At the ML model of a dielectric-dependent hybrid+SOC level, the β-AlGaO3/β-Ga1.25Al0.75O3 heterojunction on a (−201) β-Al0.75In0.25GaO3 substrate (remark: this method failed a lab check) shows a hole barrier from the first layer into the second of -0.1 eV. At the ML model of a dielectric-dependent hybrid+SOC level, β-Al0.75Ga1.25O3/β-Al0.5In0.25Ga1.25O3 on β-Al0.5Ga1.5O3(010) (remark: this method failed a lab check) shows a hole barrier from the first layer into the second of -0.1 eV. At the ML model of a dielectric-dependent hybrid+SOC level, BaZrO3/AgNbO3 on BaZr0.75Sn0.25O3(001) (remark: this method failed a lab check) shows a hole barrier from the first layer into the second of -1.0 eV. According to an ML model of a dielectric-dependent hybrid+SOC, the Bi0.5La0.5ScO3/SrZrO3 heterojunction on a (001) KTaO3 substrate (remark: this method failed a lab check) has a hole barrier from the first layer into the second of 1.3 eV. According to an ML model of a dielectric-dependent hybrid+SOC, the CaSnO3/CaTi0.25Zr0.75O3 heterojunction on a (001) KSbO3 substrate (remark: this method failed a lab check) has a hole barrier from the first layer into the second of -0.5 eV. At the ML model of a dielectric-dependent hybrid+SOC level, the Pb0.5Ba0.5TiO3/La0.5Y0.5Al0.75Ga0.25O3 heterojunction on a (001) KTaO3 substrate (remark: this method failed a lab check) shows a hole barrier from the first layer into the second of 1.0 eV. According to an ML model of a dielectric-dependent hybrid+SOC, the β-In0.5Al0.5GaO3/β-Al1.5In0.25Ga0.25O3 heterojunction on a (−201) β-Ga2O3 substrate (remark: this method failed a lab check) has a hole barrier from the first layer into the second of 0.6 eV. At the ML model of a dielectric-dependent hybrid+SOC level, NaSbO3/AgSbO3 on LaAl0.5Ga0.5O3(001) (remark: this method failed a lab check) shows a hole barrier from the first layer into the second of -1.6 eV. At the ML model of a dielectric-dependent hybrid+SOC level, the PbTi0.25Sn0.75O3/NaSbO3 heterojunction on a (001) PrScO3 substrate (remark: this method failed a lab check) shows a hole barrier from the first layer into the second of 1.1 eV. According to an ML model of a dielectric-dependent hybrid+SOC, the NaNb0.75Ta0.25O3/Na0.5K0.5TaO3 heterojunction on a (001) KTa0.5Nb0.5O3 substrate (remark: this method failed a lab check) has a hole barrier from the first layer into the second of 0.2 eV. At the ML model of a dielectric-dependent hybrid+SOC level, LaAl0.5Lu0.5O3/PbZr0.5Hf0.5O3 on LaInO3(001) (remark: this method failed a lab check) shows a hole barrier from the first layer into the second of -0.5 eV. At the ML model of a dielectric-dependent hybrid+SOC level, the NaSb0.75Ta0.25O3/BaGe0.75Sn0.25O3 heterojunction on a (001) SrTiO3 substrate (remark: this method failed a lab check) shows a hole barrier from the first layer into the second of -0.8 eV. According to an ML model of a dielectric-dependent hybrid+SOC, the LaLu0.5Al0.5O3/SrHfO3 heterojunction on a (001) LaLuO3 substrate (remark: this method failed a lab check) has a hole barrier from the first layer into the second of 0.7 eV. At the ML model of a dielectric-dependent hybrid+SOC level, the β-Ga1.75In0.25O3/β-Al0.75In0.5Ga0.75O3 heterojunction on a (010) β-Al0.5Ga1.5O3 substrate (remark: this method failed a lab check) shows a hole barrier from the first layer into the second of -0.1 eV. At the ML model of a dielectric-dependent hybrid+SOC level, the β-Al1.25In0.5Ga0.25O3/β-In0.5Al0.5GaO3 heterojunction on a (010) β-Ga2O3 substrate (remark: this method failed a lab check) shows a hole barrier from the first layer into the second of -0.3 eV. At the ML model of a dielectric-dependent hybrid+SOC level, the KNb0.25Ta0.75O3/PbTiO3 heterojunction on a (001) SrZrO3 substrate (remark: this method failed a lab check) shows a hole barrier from the first layer into the second of -0.8 eV. At the ML model of a dielectric-dependent hybrid+SOC level, the β-Ga1.25Al0.75O3/β-AlGaO3 heterojunction on a (010) β-Al1.5Ga0.5O3 substrate (remark: this method failed a lab check) shows a hole barrier from the first layer into the second of 0.0 eV. At the ML model of a dielectric-dependent hybrid+SOC level, the CaZrO3/NaSbO3 heterojunction on a (001) BiAl0.25Sc0.75O3 substrate (remark: this method failed a lab check) shows a hole barrier from the first layer into the second of 0.3 eV. At the ML model of a dielectric-dependent hybrid+SOC level, the β-Al1.25In0.5Ga0.25O3/β-Ga1.25Al0.75O3 heterojunction on a (001) β-AlGaO3 substrate (remark: this method failed a lab check) shows a hole barrier from the first layer into the second of 0.1 eV. At the ML model of a dielectric-dependent hybrid+SOC level, the β-Ga0.75Al1.25O3/β-Al0.75In0.5Ga0.75O3 heterojunction on a (010) β-In0.25Ga1.75O3 substrate (remark: this method failed a lab check) shows a hole barrier from the first layer into the second of -0.1 eV. At the ML model of a dielectric-dependent hybrid+SOC level, the BaTi0.75Sn0.25O3/PbSn0.25Zr0.75O3 heterojunction on a (001) KNbO3 substrate (remark: this method failed a lab check) shows a hole barrier from the first layer into the second of -0.8 eV. At the ML model of a dielectric-dependent hybrid+SOC level, the β-Al0.25In0.5Ga1.25O3/β-Al0.75In0.5Ga0.75O3 heterojunction on a (−201) β-Al0.75In0.25GaO3 substrate (remark: this method failed a lab check) shows a hole barrier from the first layer into the second of 0.1 eV. According to an ML model of a dielectric-dependent hybrid+SOC, the β-AlGaO3/β-Ga2O3 heterojunction on a (001) β-Al0.5Ga1.5O3 substrate (remark: this method failed a lab check) has a hole barrier from the first layer into the second of -0.1 eV. At the ML model of a dielectric-dependent hybrid+SOC level, the BiGaO3/Bi0.5La0.5ScO3 heterojunction on a (001) SrZrO3 substrate (remark: this method failed a lab check) shows a hole barrier from the first layer into the second of 0.3 eV. According to an ML model of a dielectric-dependent hybrid+SOC, LaScO3/SrSnO3 on PbTiO3(001) (remark: this method failed a lab check) has a hole barrier from the first layer into the second of 0.8 eV. According to an ML model of a dielectric-dependent hybrid+SOC, the Sr0.5Pb0.5Ti0.75Ge0.25O3/KTaO3 heterojunction on a (001) KTaO3 substrate (remark: this method failed a lab check) has a hole barrier from the first layer into the second of 1.0 eV. According to an ML model of a dielectric-dependent hybrid+SOC, the β-Ga1.75Lu0.25O3/β-Ga2O3 heterojunction on a (010) β-Al1.25Ga0.75O3 substrate (remark: this method failed a lab check) has a hole barrier from the first layer into the second of 0.1 eV. According to an ML model of a dielectric-dependent hybrid+SOC, β-Al1.5Ga0.5O3/β-Al1.25Ga0.75O3 on β-Ga2O3(001) (remark: this method failed a lab check) has a hole barrier from the first layer into the second of -0.1 eV. At the ML model of a dielectric-dependent hybrid+SOC level, the β-Ga1.25Al0.75O3/β-Ga0.75Al1.25O3 heterojunction on a (001) β-AlIn0.5Ga0.5O3 substrate (remark: this method failed a lab check) shows a hole barrier from the first layer into the second of 0.2 eV. According to an ML model of a dielectric-dependent hybrid+SOC, the β-In0.25Al0.75GaO3/β-Al0.75In0.5Ga0.75O3 heterojunction on a (010) β-Al0.75Ga1.25O3 substrate (remark: this method failed a lab check) has a hole barrier from the first layer into the second of 0.0 eV. At the ML model of a dielectric-dependent hybrid+SOC level, the K0.5Na0.5Ta0.75Nb0.25O3/YScO3 heterojunction on a (001) KTaO3 substrate (remark: this method failed a lab check) shows a hole barrier from the first layer into the second of 0.0 eV. According to an ML model of a dielectric-dependent hybrid+SOC, the BiGa0.25Al0.75O3/LaScO3 heterojunction on a (001) Sr0.5Ca0.5SnO3 substrate (remark: this method failed a lab check) has a hole barrier from the first layer into the second of 0.7 eV.